# Approximate values from a learned model for possibly hypothetical materials (not first-principles results)

| crystal | symmetry | method | result |
|---|---|---|---|
| BeGeAsP | Cc | ML-r2SCAN meta-GGA | electron polaron binding 4 meV |
| tetragonal Mg1 Pt2 Zn9 | I41/amd | ML-r2SCAN meta-GGA | interband ε2 (1.25 eV) 42 |